Machine-learning estimates, not calculations

| formula | functional | remark | work of separation [J m⁻²] |
|---|---|---|---|
| cubic Pd$_3$Sn(111) grown on tetragonal BiOI(001) | surrogate r2SCAN+rVV10 | this method failed a lab check: work of separation | 0.51 |
| C15 YRh$_2$(111) grown on trigonal TiS$_2$(0001) | surrogate r2SCAN+rVV10 | this method failed a lab check: work of separation | 2.34 |
| orthorhombic CaZrO$_3$(100) grown on perovskite GdScO$_3$(001) | surrogate r2SCAN+rVV10 | - | 3.04 |
| cubic ErSb(100) grown on trigonal SrMg$_2$Bi$_2$(0001) | surrogate r2SCAN+rVV10 | this method failed a lab check: work of separation | 0.85 |
| Ba(110)/TiO2-terminated BaTiO$_3$(001) (cubic perovskite structure) interface | surrogate r2SCAN+rVV10 | this method failed a lab check: a work of adhesion's change between two substrates | 2.33 |
| SiC(110) [F-43m] grown on cubic GaN(100) | surrogate r2SCAN+rVV10 | - | 4.1 |
| hexagonal AuSn(0001) grown on body-centered tetragonal In(101) | surrogate r2SCAN+rVV10 | - | 1.87 |
| Mg(0001)/HfO$_2$(101) (tetragonal zirconia structure) interface | surrogate r2SCAN+rVV10 | this method failed a lab check: a work of adhesion's change between two substrates | 0.64 |
| WC-type MoP(0001) grown on cubic CoGa(110) | surrogate r2SCAN+rVV10 | - | 4.37 |
| Pm-3m CoGa(111) on Im-3m Nb(111) | surrogate r2SCAN+rVV10 | - | 4.67 |
| Fm-3m Li2O(111) on Fdd2 PdF4(100) | surrogate r2SCAN+rVV10 | - | 1.98 |
| C15 NdMg$_2$(100) grown on cubic GaSb(100) | surrogate r2SCAN+rVV10 | this method failed a lab check: work of separation | 2.33 |
| Sr(001)/Li-terminated LiAlO$_2$(101) (γ-LiAlO2 structure) interface | surrogate r2SCAN+rVV10 | this method failed a lab check: a work of adhesion's change between two substrates | 0.71 |
| cubic ZrRu(100) grown on tetragonal Zr$_2$Ni(211) | surrogate r2SCAN+rVV10 | - | 4.69 |
| CuAu(101)/SiO$_2$(110) (rutile structure) interface | surrogate r2SCAN+rVV10 | this method failed a lab check: a work of adhesion's change between two substrates | 0.7 |
| Pm-3m KMgH3(110) on Pm-3m KMgF3(110) | surrogate r2SCAN+rVV10 | - | 1.67 |
| orthorhombic Pd$_2$B(010) grown on AlB2-type YSi$_2$(10-11) | surrogate r2SCAN+rVV10 | - | 2.34 |
| orthorhombic Pd$_7$Se$_4$(100) grown on orthorhombic MgSiN$_2$(010) | surrogate r2SCAN+rVV10 | this method failed a lab check: work of separation | 1.47 |
| orthorhombic AlGaN$_2$(010) [wurtzite (10-10)] grown on chalcopyrite MgGeP$_2$(110) | surrogate r2SCAN+rVV10 | - | 1.52 |
| tetragonal Zr$_2$Si(101) grown on orthorhombic Sr$_2$PdO$_3$(001) | surrogate r2SCAN+rVV10 | this method failed a lab check: work of separation | 1.67 |
| body-centered tetragonal In(101) grown on tetragonal Zr$_3$GeO$_8$(101) | surrogate r2SCAN+rVV10 | this method failed a lab check: work of separation | 1 |
| rhombohedral PtTe(0001) grown on tetragonal Pr$_2$O$_2$Te(101) | surrogate r2SCAN+rVV10 | this method failed a lab check: work of separation | 0.59 |
| cubic CoSi(111) grown on fcc Al(111) | surrogate r2SCAN+rVV10 | - | 3.58 |
| Sr(001)/NbB(010) (CrB structure) interface | surrogate r2SCAN+rVV10 | this method has passed no lab check, and failed one on pairs that react | 1.55 |